Estimates, from a fitted model

For each compound: ML-estimated thermal conductivity λ [W m⁻¹ K⁻¹]; ML-estimated highest phonon frequency [cm⁻¹]; ML-estimated bulk modulus [GPa]; ML-estimated atomic volume [Å³]; ML-estimated characteristic Debye temperature [kelvin]
MoFeTb3O8 1.75, 752, 149, 12.34, 410
NbAsS 6.6, 390, 140, 17.24, 389
tin carbide 161, 644, 139, 15.80, 465
Tl2GeS3 0.56, 398, 20.7, 26.8, 145
Sc0.85Al0.15N0.93 8.8, 672, 208, 11.08, 804
Ca4.95Sr0.05Al2Sb6 1.37, 305, 44.1, 29.0, 251
ZnIn4Se7 (Pc) 1.79, 238, 36.1, 27.3, 199
TmSbPt 3.01, 173, 128, 22.7, 259